Machine-learning estimates, not calculations

formula & method & remark & work of separation [J/m²] \\
\hline
YSi$_2$(001) [I4$_1$/amd] on a BaWO$_4$(001) [I4$_1$/a] substrate & ML-predicted r2SCAN+rVV10 & this method failed a lab check: work of separation & 0.63 \\
Ir(111) [Fm$\bar{3}$m] on a Mo$_5$Si$_3$(101) [I4/mcm] substrate & ML-predicted r2SCAN+rVV10 & - & 5.24 \\
HfB$_2$(10$\bar{1}$1) [P6/mmm] on a Rh$_2$S$_3$(001) [Pbcn] substrate & ML-predicted r2SCAN+rVV10 & this method failed a lab check: work of separation & 2.66 \\
Fm-3m Co2FeAl(110) on Fm-3m ScSb(100) & ML-predicted r2SCAN+rVV10 & - & 2.15 \\
Ta(110) [Im$\bar{3}$m] on a DyH$_2$(111) [Fm$\bar{3}$m] substrate & ML-predicted r2SCAN+rVV10 & - & 2.53 \\
In(101) on KTaO3(110) (cubic perovskite structure) & ML-predicted r2SCAN+rVV10 & this method failed a lab check: a work of adhesion's change between two substrates & 0.62 \\
TiAl(101) [P4/mmm] on a ZrSi$_2$(001) [Cmcm] substrate & ML-predicted r2SCAN+rVV10 & - & 3.11 \\
Ti$_3$O(10$\bar{1}$0) [P$\bar{3}$1c] on a WSi$_2$(110) [I4/mmm] substrate & ML-predicted r2SCAN+rVV10 & - & 3.7 \\
Pm-3m TbZn(100) on Cmcm ScGe(010) & ML-predicted r2SCAN+rVV10 & - & 2.2 \\
MgB$_7$(010) [Imma] on an AlInAs$_2$(112) [P$\bar{4}$m2] [zincblende (110)] substrate & ML-predicted r2SCAN+rVV10 & - & 2.54 \\
CoPt(001) [P4/mmm] on a Zr$_5$Te$_4$(110) [I4/m] substrate & ML-predicted r2SCAN+rVV10 & - & 2.23 \\
Nb$_4$AlC$_3$(0001) [P6$_3$/mmc] on an InP(110) [F$\bar{4}$3m] substrate & ML-predicted r2SCAN+rVV10 & this method failed a lab check: work of separation & 2.8 \\
CuPd(110) coating on MoB(112) & ML-predicted r2SCAN+rVV10 & this method has passed no lab check, and failed one on pairs that react & 3.87 \\
F-43m AlP(110) on P4/nmm SrHBr(001) & ML-predicted r2SCAN+rVV10 & - & 0.2 \\
Cu(100) [Fm$\bar{3}$m] on a TiS$_3$(101) [P2$_1$/m] substrate & ML-predicted r2SCAN+rVV10 & this method failed a lab check: work of separation & 1.75 \\
PaN(100) [Fm$\bar{3}$m] on a Mo$_2$N(001) [I4$_1$/amd] substrate & ML-predicted r2SCAN+rVV10 & - & 2.9 \\
AuSn(10$\bar{1}$1) [P6$_3$/mmc] on an Y$_2$Ge$_2$O$_7$(001) [P4$_3$2$_1$2] substrate & ML-predicted r2SCAN+rVV10 & this method failed a lab check: work of separation & 0.9 \\
Zr$_2$Se(100) [Pnnm] on a CaZn$_2$P$_2$(0001) [P$\bar{3}$m1] substrate & ML-predicted r2SCAN+rVV10 & this method failed a lab check: work of separation & 1.06 \\
Ti(0001) [P6$_3$/mmc] on a LiOH(001) [P4/nmm] substrate & ML-predicted r2SCAN+rVV10 & this method failed a lab check: work of separation & 0.83 \\
TaN(10$\bar{1}$0) [P$\bar{6}$m2] on a Ti$_2$O(0001) [P$\bar{3}$m1] substrate & ML-predicted r2SCAN+rVV10 & - & 4.69 \\
Cu(001) coating on Na$_2$O(110) & ML-predicted r2SCAN+rVV10 & this method failed a lab check: a work of adhesion's change between two substrates & 1.1 \\
YPtSb(110) [F-43m]/RbLaS2(10-14) [R-3m] interface & ML-predicted r2SCAN+rVV10 & - & 0.79 \\
Pm-3m VTc(100) on Pmmn Cu3Sn(021) & ML-predicted r2SCAN+rVV10 & - & 3.55 \\
Pn-3m Ag2O(100) on P42/mnm NiF2(100) & ML-predicted r2SCAN+rVV10 & - & 1.22 \\